{"compound": "Zr4Ti2GeSb8S", "space_group": "I-4m2", "system": "(001) surface", "method": "ML-r2SCAN meta-GGA", "adsorption energy of H2O calculated with the r²SCAN functional [eV]": -0.56}
{"compound": "Rh(111) on a TiSi-terminated Ti5Si3(0001) (Mn5Si3 structure) substrate", "method": "ML-r2SCAN+rVV10", "remark": "this method failed a lab check", "work of separation [J/m2]": 5.13}
{"compound": "monoclinic Ba2YTaS6", "space_group": "P21/c, monoclinic", "method": "ML-r2SCAN meta-GGA", "hole mass [mₑ]": 1.73}
{"compound": "largely disordered Zr3Ru/amorphous Al2O3 interface, with 7 O/nm² at the interface", "method": "ML-r2SCAN meta-GGA", "remark": "a learned potential made the glass; this method failed a lab check", "gate electrode EWF [eV]": 3.43}